Learned estimates of DFT results for known or invented materials (not first-principles results):

Within ML-r²SCAN+rVV10, monoclinic Ca<sub>2</sub>O<sub>11</sub>Ta<sub>2</sub>(001) in C2/m, #12 is found to have an ionisation energy of 6.50 eV.
Within ML-r2SCAN meta-GGA, the (114) surface of ZnPtW2O8 in P42/m is found to have an ionisation energy of 6.66 eV.
Within ML-r2SCAN meta-GGA, the (100) surface of Na2WSe4 in Fd-3m is found to have an ionisation energy of 5.85 eV.
Within ML-r2SCAN meta-GGA, orthorhombic KNa<sub>2</sub>PS<sub>4</sub>(001) in Pbcm, #57 is found to have an ionisation energy of 4.88 eV.